Machine-learning estimates, not calculations

We ran ML-predicted HSE06 hybrid DFT on Se_{O}–H_{i} in polar orthorhombic HfO2 (Pca21) and found that its binding energy (positive if they attract) (Se_O(0) + H_i(+1) → Se_O–H_i(+1)) is 0.26 eV.